Within ML-DFT (r2SCAN), BaCuScS$_{3}$ (space group Cmcm, No. 63) is found to have a highest zone-center longitudinal optical phonon frequency of 341 cm-1.
AgScCS$_{4}$ (space group Imma, No. 74) was studied in ML-DFT (r2SCAN), where its highest zone-center longitudinal optical phonon frequency equals 1027 cm-1.
Within ML-DFT (r2SCAN), Rb$_{2}$SnO$_{3}$ (space group Pnma, No. 62) is found to have a highest zone-center longitudinal optical phonon frequency of 711 cm-1.
Within ML-r²SCAN+rVV10, CsTbBeTe$_{3}$ (space group Cmcm, No. 63) is found to have a highest zone-center longitudinal optical phonon frequency of 444 cm-1.